These calculated values have been blurred a little, so none is exact

When P substituting for Si as a nearest neighbour of one N atom in place of a host O atom in hafnon, HfSiO4 is calculated with approximate HSE06, the binding energy (positive if they attract) (N_O(-1) + P_Si(+1) → N_O–P_Si(0)) is 1 eV.

We ran approximate HSE06 on the N_O-N_O complex in anatase TiO2 (remark: N_O–N_O(+8) has rearranged away from the named sites; N_O–N_O(+8) may not be converged; N_O–N_O(+6) may not be converged; a level of N_O–N_O may be missing) and found that its ε(+8/+6) referenced to the valence band edge is 1.41 eV.

We ran approximate HSE06 on the 1NN complex of Al substituting for Zn with Al at a site normally held by Ga in InGaZnO4 (P2/m) (an ordered alloy) and found that its binding energy (positive if they attract) (Al_Ga(0) + Al_Zn(+1) → Al_Ga–Al_Zn(+1)) is -0.24 eV.

When interstitial Pt [0] in AlN (P63mc) (wurtzite) is calculated with approximate r2SCAN, the migration barrier (within the (0 0 1) plane) is 1.7 eV.

When As on Si's site next to Sb on Si's site in SiGe, ordered as zinc blende (the real alloy is random) is calculated with approximate HSE06, the complex binding energy for total charge +2 is 0.2 eV.

When interstitially diffusing Zn with charge +2 in rock-salt MgO is calculated with approximate HSE06, the migration barrier (in all three dimensions) is 0.76 eV.

When Ga on Al's site next to a vacancy of O in θ-Al2O3 is calculated with approximate HSE06, the thermodynamic 0/-1 level above the valence band is 6.73 eV.

We ran approximate HSE06 on the first-neighbour pair formed by the Na_Zn substitutional defect and the Ag_Zn substitutional defect in zinc-blende ZnS and found that its transition level above valence band (0/-1) is 1.23 eV.

When C on the O sublattice paired with a single Nb atom replacing Hf at nearest-neighbour distance in monoclinic HfO2 is calculated with approximate HSE06, the charge transition level (-1/-2) below the conduction band minimum is 1.16 eV.

When Ta on Hf's site in HfZrO4 (Pc) (an ordered alloy) is calculated with approximate HSE06 (remark: some electrons of Ta_Hf(-3) may be the host's own), the -1/-3 charge-state transition energy above the VBM is 5.18 eV.

We ran approximate HSE06 on Si on C's site next to interstitial H in diamond (remark: Si_C–H_i(0) is lower with its parts further apart) and found that its location of ε(+1/0) above the valence band edge is 2.24 eV.

When the nearest-neighbour pair of the Fe-on-Ga substitution and one N atom in an interstitial position in alpha-GaN is calculated with approximate HSE06, the charge transition level (0/-1) below the conduction band minimum is 0.07 eV.

We ran approximate r2SCAN on interstitial Sn atoms with charge 0 in CaF2 (fluorite-type) (remark: r2SCAN's barrier changed by -0.34 eV from the smaller supercell to the larger, so it may not be converged in the cell's size) and found that its migration barrier (in all three dimensions) is 1.47 eV.

When substitutional As on the P sublattice diffusing with a P vacancy carrying total charge +1 in zinc-blende InP is calculated with approximate HSE06, the hopping barrier for long-range diffusion (in all three dimensions) is 2.6 eV.

When the Mo_In-H_i complex in bixbyite In2O3 is calculated with approximate HSE06, the +4/+3 transition level relative to the CBM (downward) is 1.16 eV.

When substitutional N on the Si sublattice diffusing with a Si vacancy in charge state -1 in 3C-SiC (unpaired electrons: 2) is calculated with approximate r2SCAN, the energy barrier for diffusion (excluding formation) (in all three dimensions) is 6.13 eV.

When Sb on interstitial sites carrying total charge +5 in Y3Al5O12 (garnet) is calculated with approximate r2SCAN (remark: In r2SCAN a form with the displaced host atom further from the guest, or the host further rearranged, lies up to 0.6 eV below the lowest compact form), the migration enthalpy (in all three dimensions) is 2.53 eV.

We ran approximate HSE06 on Ca occupying one Y site paired with substitutional Ge on the Y site at nearest-neighbour distance in bixbyite Y2O3 (remark: some electrons of Ca_Y–Ge_Y(-3) may be the host's own; some electrons of Ge_Y(-2) may be the host's own) and found that its binding energy (positive if they attract) (Ca_Y(-1) + Ge_Y(-2) → Ca_Y–Ge_Y(-3)) is -0.27 eV.

When a vacant N site in the first coordination shell of substitutional Be on the B site in bulk hexagonal BN is calculated with approximate HSE06, the association energy for Be_B(-1) + v_N(+1) → Be_B–v_N(0) is 3.2 eV.

When substitutional N on the O site adjacent to one C atom in place of a host O atom in β-Ga2O3 (C2/m) is calculated with approximate HSE06 (remark: C_O–N_O(+4) may not be converged; the host may rearrange around C_O–N_O(+4)), the transition level for +4/+3 relative to the VBM is 1.12 eV.

We ran approximate HSE06 on the nearest-neighbour configuration of one H atom in an interstitial position and the Be vacancy in wurtzite BeO and found that its binding energy for all-neutral constituents is 8.02 eV.

When Mg on Ga's site next to interstitial H in zinc-blende GaAs (F-43m) is calculated with approximate HSE06, the binding energy of the complex formed via Mg_Ga(-1) + H_i(+1) → Mg_Ga–H_i(0) is 1.02 eV.

We ran approximate HSE06 on a Ga atom occupying a Zr site next to Ge at a Zr site in monoclinic ZrO2 and found that its Fermi-level-dependent binding energy at mid-gap is 0.41 eV.

When a nearest-neighbor pair of interstitial hydrogen and a zirconium atom occupying a silicon site in α-quartz SiO2 is calculated with approximate HSE06, the binding energy for all-neutral constituents is 0.29 eV.